Surrogate-model predictions for real and hypothetical materials (not calculations):

We ran ML-r²SCAN on BaGa4Nb2O12 (space group I4/m, no. 87) (calculated at 300 K) and found that its thermal-conductivity-weighted median phonon lifetime is 9.4 ps.

When Gd2Ti2V3AsO16 (space group C2/m, no. 12) (calculated at 300 K) is calculated with ML-r²SCAN, the thermal-conductivity-weighted median phonon lifetime is 4.4 ps.

When LiHg2InS4 (space group Pmn21) (at 300 K) is calculated with ML-r²SCAN, the thermal-conductivity-weighted median phonon lifetime is 9.7 ps.

When LiTmW2O8 (space group P2/c, no. 13) (calculated at 300 K) is calculated with ML-r²SCAN, the thermal-conductivity-weighted median phonon lifetime is 3.02 ps.

We ran ML-r²SCAN on ordered LiGaTe0.5S1.5 (space group C2, no. 5) (calculated at 300 K) and found that its thermal-conductivity-weighted median phonon lifetime is 42 ps.

When SrMg2As2 (space group P-3m1) (at 300 K) is calculated with ML-r²SCAN+rVV10, the thermal-conductivity-weighted median phonon lifetime is 13.8 ps.

When UB2O6 (space group C2/c, no. 15) (calculated at 300 K) is calculated with ML-r²SCAN+rVV10, the thermal-conductivity-weighted median phonon lifetime is 2.47 ps.

We ran ML-r²SCAN on CdBeSi2N4 (space group Pmn21, no. 31) (calculated at 300 K) and found that its thermal-conductivity-weighted median phonon lifetime is 49 ps.

We ran ML-r²SCAN on KCaBe3F9 (space group I-4) (at 300 K) and found that its thermal-conductivity-weighted median phonon lifetime is 2.34 ps.

We ran ML-r²SCAN on SrAlB3O7 (space group Cmme, no. 67) (calculated at 300 K) and found that its thermal-conductivity-weighted median phonon lifetime is 10.7 ps.

When Mg3MoO6 (space group R-3, no. 148) (calculated at 300 K) is calculated with ML-r²SCAN, the thermal-conductivity-weighted median phonon lifetime is 3.96 ps.

We ran ML-r²SCAN+rVV10 on Ga7AlP8 (space group F-43m) (at 300 K) and found that its thermal-conductivity-weighted median phonon lifetime is 183 ps.

When Li2TcI6 (space group P-31m, no. 162) (calculated at 300 K) is calculated with ML-r²SCAN, the thermal-conductivity-weighted median phonon lifetime is 10.2 ps.

We ran ML-r²SCAN on LiMoO2(PO4) (space group P21/c, no. 14) (calculated at 300 K) and found that its thermal-conductivity-weighted median phonon lifetime is 3.09 ps.

We ran ML-r²SCAN+rVV10 on Nb2Se9 (space group P-1, no. 2) (calculated at 300 K) and found that its thermal-conductivity-weighted median phonon lifetime is 13.6 ps.

We ran ML-r²SCAN on CeMg2H7 (space group P41212, no. 92) (calculated at 300 K) and found that its thermal-conductivity-weighted median phonon lifetime is 15.4 ps.

When ZnPtTeO6 (space group P-31c, no. 163) (calculated at 300 K) is calculated with ML-r²SCAN, the thermal-conductivity-weighted median phonon lifetime is 12.6 ps.

We ran ML-r²SCAN+U on Ba6BiEu(BO3)6 (space group R-3, no. 148) (calculated at 300 K) and found that its thermal-conductivity-weighted median phonon lifetime is 6.8 ps.

We ran ML-r²SCAN+rVV10 on SrZn6Cd3Hg2O12 (space group C2/m, no. 12) (calculated at 300 K) and found that its thermal-conductivity-weighted median phonon lifetime is 10.3 ps.

We ran ML-r²SCAN+rVV10 on CaGaAlTe4 (space group P4/nbm) (at 300 K) and found that its thermal-conductivity-weighted median phonon lifetime is 12.5 ps.

We ran ML-r²SCAN+U on Pt2FeGaO6 (space group P1, no. 1) (calculated at 300 K) and found that its thermal-conductivity-weighted median phonon lifetime is 19.1 ps.

We ran ML-r²SCAN on SrRe4(PO4)6 (space group R-3, no. 148) (calculated at 300 K) and found that its thermal-conductivity-weighted median phonon lifetime is 3.50 ps.

We ran ML-r²SCAN on SrSnSi3O9 (space group P-6c2, no. 188) (calculated at 300 K) and found that its thermal-conductivity-weighted median phonon lifetime is 9.9 ps.

When TlLaTeS6 (space group P-31c, no. 163) (calculated at 300 K) is calculated with ML-r²SCAN, the thermal-conductivity-weighted median phonon lifetime is 9.5 ps.

We ran ML-r²SCAN on CeSi3O8 (space group P-1, no. 2) (calculated at 300 K) and found that its thermal-conductivity-weighted median phonon lifetime is 3.96 ps.

We ran ML-r²SCAN on H2C (space group P4/mnc) (at 300 K) and found that its thermal-conductivity-weighted median phonon lifetime is 2.70 ps.

We ran ML-r²SCAN+rVV10 on Cs3Ho2H9 (space group R-3c, no. 167) (calculated at 300 K) and found that its thermal-conductivity-weighted median phonon lifetime is 15.0 ps.

We ran ML-r²SCAN+U on Ba3(AsO4)2 (space group Cmce, no. 64) (calculated at 300 K) and found that its thermal-conductivity-weighted median phonon lifetime is 3.86 ps.

We ran ML-r²SCAN+rVV10 on InSiS (space group R-3m, no. 166) (calculated at 300 K) and found that its thermal-conductivity-weighted median phonon lifetime is 41.6 ps.

We ran ML-r²SCAN on Li2Ga2OS3 (space group C2, no. 5) (calculated at 300 K) and found that its thermal-conductivity-weighted median phonon lifetime is 27.0 ps.

When BaSbF5 (space group P-1, no. 2) (calculated at 300 K) is calculated with ML-r²SCAN, the thermal-conductivity-weighted median phonon lifetime is 3.56 ps.

We ran ML-r²SCAN on BaHfGe2O7 (space group C2, no. 5) (calculated at 300 K) and found that its thermal-conductivity-weighted median phonon lifetime is 8.5 ps.